A fitted model's guesses for materials that may not exist (not simulated directly).

ML-r²SCAN+rVV10 with HSE06 band edges run on Lu2Si2O7(010)/InF3(0001) heterointerface finished: Ev(Lu2Si2O7) - Ev(InF3) = 3.14 eV
ML-HSE06 run on Cs3Tl2I9 (R-3c), (10-11) surface, from the bulk band edges finished: ionization potential (IP) = 6.43 eV
ML-r2SCAN run on GdNbO16Zr6 (C2/c) finished: mh* = 3.6 m_0
an ML model of a dielectric-dependent hybrid+SOC run on β-AlIn0.5Ga0.5O3/β-Al0.75In0.5Ga0.75O3 on β-Al0.5Ga1.5O3(−201) (remark: this method failed a lab check) finished: Ec(β-Al0.75In0.5Ga0.75O3) - Ec(β-AlIn0.5Ga0.5O3) = -0.09 eV
an ML model of the study of adsorption in HSE06 (starting from r²SCAN's structures) run on Ca3Ag4Sn4 (Fm-3m), (110) surface finished: OH adsorption energy (HSE06) = -1.29 eV
an ML model of a dielectric-dependent hybrid+SOC run on β-(In0.25Ga0.75)2O3/β-Ga2O3 heterojunction, (010) orientation, at the in-plane lattice constant of β-Ga2O3 (remark: this method failed a lab check) finished: Ev(β-In0.5Ga1.5O3) - Ev(β-Ga2O3) = 0.05 eV
ML-r2SCAN run on B9Ba3O18Sc (P6_3/m) finished: predicted band gap Eg = 5.64 eV
ML-HSE06+SOC run on ZnS0.0625Se0.8125Te0.125/Al0.625Ga0.375As0.6875P0.3125 heterojunction, (001) orientation, at the in-plane lattice constant of In0.125Al0.875As (remark: this method failed a lab check) finished: Ec(Al0.625Ga0.375As0.6875P0.3125) - Ec(ZnS0.0625Se0.8125Te0.125) = 0.12 eV